Estimates, from a fitted model

ML-estimated formation enthalpy [eV/atom]:
Hg₂Ge | 0.09
GeCu₈Te₆ | -0.14
Nb₈Li₃O₂₁ | -2.83
Er₂Si₅O₁₃ | -3.39
GdO2 | -3.28
BiKRb₂Cl₆ | -1.75
europium monosilicide (EuSi) | -0.72
Ag3PS3 | -0.23
In(AgO)3 | -0.75
PAu2 | 0.00
S₂Br | -0.11
AlAs₂ | -0.37
tetragonal CdY₂O₄ (No. 139) | -3.16
NdYbO₃ | -3.75
strontium hexafluorozirconate (SrZrF₆) | -4.09
NdKCs₂Cl₆ | -2.48
Na₃BH₆ | -0.30
ZnCs₄Br₆ | -1.89
KP₂HO₆ | -2.29
Mg₂₄Zr₅ | -0.03
MnZn12Ge2Se3S13 | -0.88
tetragonal H₂Br (No. 139) | -0.23
CuRb₂Br₄ | -1.41
lithium pertechnetate (LiTcO₄) | -1.70